Properties predicted by machine learning for possibly hypothetical materials (not calculations)

ML-r²SCAN+rVV10 run on amorphous Si31B29C20N20 (at.%, 2.428 g/cm3) (remark: a learned potential made the glass) finished: per-atom formation energy = -0.15 eV/atom
ML-r²SCAN+rVV10 run on amorphous (B2O3)0.5(Y2O3)0.318(GeO2)0.182 (remark: a learned potential made the glass) finished: per-atom formation energy = -2.96 eV/atom
ML-r²SCAN+rVV10 run on amorphous Zr0.72Si0.28O1.634N0.244 (remark: a learned potential made the glass) finished: per-atom formation energy = -3.17 eV/atom
ML-r²SCAN+rVV10 run on amorphous (GeO2)0.821(MgO)0.126(Ta2O5)0.053 (remark: a learned potential made the glass) finished: per-atom formation energy = -1.98 eV/atom
ML-r²SCAN+rVV10 run on amorphous W0.67Zr0.23Ge0.1O1.595N0.717 (remark: a learned potential made the glass) finished: per-atom formation energy = -1.99 eV/atom
ML-r²SCAN+rVV10 run on amorphous (In2O3)0.46(SrO)0.54 (remark: a learned potential made the glass) finished: per-atom formation energy = -2.18 eV/atom
ML-r²SCAN+rVV10 run on amorphous Si16Ta18Ge4Te62 (remark: a learned potential made the glass) finished: per-atom formation energy = -0.15 eV/atom
ML-r²SCAN+rVV10 run on amorphous Mg62Mo38 oxide (remark: a learned potential made the glass) finished: per-atom formation energy = -2.64 eV/atom